Values estimated by a neural network for possibly hypothetical materials (not simulated directly)

[ML-r2SCAN shifted to the HSE06 gap] Rb2FeCuH6 (P-3m1): birefringence Δn at 589 nm = 0.58
[an ML model of an independent-particle absorption spectrum (r2SCAN, shifted to HSE06's gap)] Hf2PdO6 (Pbcn): birefringence Δn at 589 nm = 0.107
[ML-r2SCAN shifted to the HSE06 gap] Ba2NbO(VO4)2F (P2_1): birefringence Δn at 589 nm = 0.071
[ML-r2SCAN+rVV10 shifted to the HSE06 gap] Np2O2NCl (P4mm): birefringence Δn at 589 nm = 0.26
[ML-r2SCAN shifted to the HSE06 gap with spin–orbit coupling] ErBi(BO3)2 (R-3): birefringence Δn at 589 nm = 0.086
[ML-r2SCAN shifted to the HSE06 gap] K2Ca2Si2O7 (C2/m): birefringence Δn at 589 nm = 0.0155
[ML-r2SCAN+rVV10 shifted to the HSE06 gap] Ag2(OH)3Cl (P2_1/m): birefringence Δn at 589 nm = 0.051
[ML-r2SCAN shifted to the HSE06 gap with spin–orbit coupling] Ba2Sr3BeF12 (P4/mmm): birefringence Δn at 589 nm = 0.0035
[ML-r2SCAN+rVV10 shifted to the HSE06 gap] Cs3RbCd2Br8 (P-3m1): birefringence Δn at 589 nm = 0.053
[ML-r2SCAN+rVV10 shifted to the HSE06 gap] C28H22I4O4 (P-1): birefringence Δn at 589 nm = 1.19
[ML-r2SCAN+U shifted to the HSE06 gap] GaHgF5 (C2/c): birefringence Δn at 589 nm = 0.043
[ML-r2SCAN+rVV10 shifted to the HSE06 gap] GaAg2PuCl6 (P212121): birefringence Δn at 589 nm = 0.033
[ML-r2SCAN shifted to the HSE06 gap] Na3TlS2 (P2/m): birefringence Δn at 589 nm = 0.128
[ML-r2SCAN+rVV10 shifted to the HSE06 gap] YScInB2Mo3S12 (P2_1/m): birefringence Δn at 589 nm = 0.28
[ML-r2SCAN shifted to the HSE06 gap with spin–orbit coupling] Li2KBi2Cl9 (P321): birefringence Δn at 589 nm = 0.0166
[ML-r2SCAN shifted to the HSE06 gap] Ag2HfBi2O6 (P1): birefringence Δn at 589 nm = 0.110